Ca4Al3Fe18Si3As2 in R3m by ML-DFT (r2SCAN) → luminous transmittance of a 10 nm thick film 26 %